Machine-learning estimates, not calculations

{"compound": "yttrium disilicide (10-11) (P6/mmm) with a scandium diboride (10-11) (P6/mmm) overlayer", "method": "ML-r2SCAN+rVV10", "W_sep [J/m²]": 2.14}
{"compound": "Pd2Ge(10-10) (P-62m) with a PtAl(110) (P2_13) overlayer", "method": "ML-r2SCAN+rVV10", "W_sep [J/m²]": 3.07}
{"compound": "TiPtSn(110) (F-43m) with a sodium oxide (110) (Fm-3m) overlayer", "method": "ML-r2SCAN+rVV10", "W_sep [J/m²]": 1.65}
{"compound": "tungsten(110) (Im-3m) with a cadmium(10-10) (P6_3/mmc) overlayer", "method": "ML-r2SCAN+rVV10", "W_sep [J/m²]": 2.91}
{"compound": "nickel antimonide (10-10) (P6_3/mmc) with a niobium-tin(100) (Pm-3n) overlayer", "method": "ML-r2SCAN+rVV10", "W_sep [J/m²]": 2.71}
{"compound": "tantalum diboride (10-11) (P6/mmm) with a platinum digermanide (010) (Pnnm) overlayer", "method": "ML-r2SCAN+rVV10", "W_sep [J/m²]": 1.93}
{"compound": "Ba3P2O8(0001) (R-3m) with a molybdenum dioxide (100) (P2_1/c) overlayer", "method": "ML-r2SCAN+rVV10", "remark": "this method failed a lab check: work of separation", "W_sep [J/m²]": 0.55}
{"compound": "zirconium dodecaboride (111) (Fm-3m) with a titanium aluminum carbide 312 (0001) (P6_3/mmc) overlayer", "method": "ML-r2SCAN+rVV10", "W_sep [J/m²]": 8.31}
{"compound": "Zr5Ge3(0001) (P6_3/mcm) with a diplatinum silicide (101) (I4/mmm) overlayer", "method": "ML-r2SCAN+rVV10", "W_sep [J/m²]": 3.39}
{"compound": "interface between platinum(001) and tungsten dioxide (111)", "method": "ML-r2SCAN+rVV10", "remark": "this method has passed no lab check, and failed one on pairs that react", "W_sep [J/m²]": 2.22}
{"compound": "zinc fluoride (100) (P4_2/mnm) with a silver indium telluride (110) (I-42d) overlayer", "method": "ML-r2SCAN+rVV10", "W_sep [J/m²]": 0.48}
{"compound": "calcium hydride (001) (Pnma) with a niobium diselenide (0001) (P6_3/mmc) overlayer", "method": "ML-r2SCAN+rVV10", "remark": "this method failed a lab check: work of separation", "W_sep [J/m²]": 0.79}
{"compound": "iron disulfide (100) (Pa-3) with a Cu6Sn5(001) (C2/c) overlayer", "method": "ML-r2SCAN+rVV10", "remark": "this method failed a lab check: work of separation", "W_sep [J/m²]": 1.09}
{"compound": "cobalt chromite (110) (Fd-3m) with an iron diarsenide (101) (Pnnm) overlayer", "method": "ML-r2SCAN+rVV10", "W_sep [J/m²]": 1.33}
{"compound": "Ag(001) on Si2N2O(010) (sinoite structure)", "method": "ML-r2SCAN+rVV10", "remark": "this method failed its lab check", "W_sep [J/m²]": 1.21}
{"compound": "P63/mcm Sc5Ge3(10-11) on Ibam Ti6Ge5(011)", "method": "ML-r2SCAN+rVV10", "W_sep [J/m²]": 3.21}
{"compound": "Bi12GeO20(100) (I23) with a dinickel silicide (100) (Pnma) overlayer", "method": "ML-r2SCAN+rVV10", "remark": "this method failed a lab check: work of separation", "W_sep [J/m²]": 1.25}
{"compound": "TmIn3(100) (Pm-3m) with a vanadium aluminum carbide (0001) (P6_3/mmc) overlayer", "method": "ML-r2SCAN+rVV10", "W_sep [J/m²]": 3.45}
{"compound": "TmNiSb(100) (F-43m) with a Ca4As2O(001) (I4/mmm) overlayer", "method": "ML-r2SCAN+rVV10", "W_sep [J/m²]": 1.73}
{"compound": "HoHg(100) (Pm-3m) with a Ti3AlN(100) (Pm-3m) overlayer", "method": "ML-r2SCAN+rVV10", "W_sep [J/m²]": 2.68}
{"compound": "calcium iodide (0001) (P-3m1) with a silver thioarsenate (010) (Pmn2_1) overlayer", "method": "ML-r2SCAN+rVV10", "W_sep [J/m²]": 0.21}
{"compound": "CuPd(110) on Y-ended YB2(11−21) (aluminium diboride structure)", "method": "ML-r2SCAN+rVV10", "remark": "this method has passed no lab check, and failed one on pairs that react", "W_sep [J/m²]": 2.91}
{"compound": "Cu3Au(111) (Pm-3m) with a TmTl(111) (Pm-3m) overlayer", "method": "ML-r2SCAN+rVV10", "W_sep [J/m²]": 2.43}
{"compound": "bismuth dioxide (100) (C2/c) with a platinum diselenide (0001) (P-3m1) overlayer", "method": "ML-r2SCAN+rVV10", "remark": "this method failed a lab check: work of separation", "W_sep [J/m²]": 0.25}
{"compound": "TmMg(110) (Pm-3m) with a TbHg(111) (Pm-3m) overlayer", "method": "ML-r2SCAN+rVV10", "W_sep [J/m²]": 2.14}
{"compound": "tungsten mononitride (10-10) (P-6m2) with a ruthenium aluminide (110) (Pm-3m) overlayer", "method": "ML-r2SCAN+rVV10", "W_sep [J/m²]": 2.87}
{"compound": "P42/mnm V8N(100) on P4/nmm CaHCl(001)", "method": "ML-r2SCAN+rVV10", "remark": "this method failed a lab check: work of separation", "W_sep [J/m²]": 0.62}
{"compound": "ditellurium pentoxide (001) (P2_1) with a dimolybdenum carbide (010) (Pbcn) overlayer", "method": "ML-r2SCAN+rVV10", "remark": "this method failed a lab check: work of separation", "W_sep [J/m²]": 2.31}
{"compound": "Pa-3 PdAs2(100) on Fm-3m TiC(100)", "method": "ML-r2SCAN+rVV10", "W_sep [J/m²]": 1.77}
{"compound": "yttrium nitride (100) (Fm-3m) with an YCu5(10-10) (P6/mmm) overlayer", "method": "ML-r2SCAN+rVV10", "remark": "this method failed a lab check: work of separation", "W_sep [J/m²]": 1.48}
{"compound": "dihafnium sulfide (0001) (P6_3/mmc) with a titanium disilicide (111) (Fddd) overlayer", "method": "ML-r2SCAN+rVV10", "W_sep [J/m²]": 3.75}
{"compound": "Ba2OTe(001) (P4/nmm) with a Nb3Se4(11-20) (P6_3/m) overlayer", "method": "ML-r2SCAN+rVV10", "remark": "this method failed a lab check: work of separation", "W_sep [J/m²]": 0.37}